Machine-learning estimates, not calculations

| Compound | Functional | Remark | Result |
|---|---|---|---|
| KMgF3(100) (Pm-3m) covered by AlInN2(100) (Pmc2_1) [wurtzite (11-20)] | estimated r2SCAN+rVV10 | - | work per unit area to separate the interface into two free surfaces 1.44 J/m^2 |
| Au(001) on WO2(100) | estimated r2SCAN+rVV10 | this method has passed no lab check, and failed one on pairs that react | reversible work per unit area to separate the interface into two free surfaces 1.46 J/m^2 |